Machine-learning estimates, not calculations

## lithium(110) deposited on Sn-ended orthorhombic perovskite-structured calcium stannate (010)
ML-r2SCAN+rVV10 results
remark: this method failed a lab check: a work of adhesion's change between two substrates
work of separation: 3.1 J/m²

## cubic TiW(111) [bcc (111)] covered by bcc tantalum(110)
ML-r2SCAN+rVV10 results
work of separation: 4.6 J/m²